compound; space group; case; method; remark; result
cesium indium tin oxide (CsInSnO4); Pnma; (0 1 0) face; ML-DFT (r2SCAN); -; ionisation energy 4.81 eV
Zn2V2O7 (021) [C2/m]/CaWO4 (001) [I4_1/a] heterojunction; -; -; ML-r2SCAN+rVV10 with HSE06 band edges; -; hole barrier from Zn2V2O7 into CaWO4 0.45 eV
Zr (10-10)/1L-WSi2N4 contact; -; -; ML-r2SCAN+rVV10 with HSE06 band edges; this method failed a lab check; electron injection barrier 0.23 eV
InGaAs (In content 87.5%)–InGaAs (In content 75%) heterointerface, coherently strained to (001)-oriented Al0.5625Ga0.4375Sb; -; -; ML-HSE06+SOC; this method failed a lab check; electron barrier from In0.875Ga0.125As into In0.75Ga0.25As 0.02 eV
mercury cadmium sulfide (Hg2CdS3); Cc; interchange of one Cd atom and one Hg atom, charge: 0; ML-r2SCAN+rVV10; -; energy required to interchange two atoms on nearby lattice sites -0.01 eV
ruthenium phosphide (RuP3); C2/c; (1 1 1) face; ML-DFT (r2SCAN); -; specific surface energy 1.49 J m-2
Hf2PdGa; P21/m; -; ML-DFT (r2SCAN); -; plasma frequency 3.50 eV
LiBiTe2; I41/amd; (100) surface; ML-r2SCAN+rVV10; -; ionisation energy 4.96 eV